Within ML-r2SCAN, tetragonal DyYSb2 (space group I4/mmm) is found to have a ρ(300 K) of 26 μΩ·cm.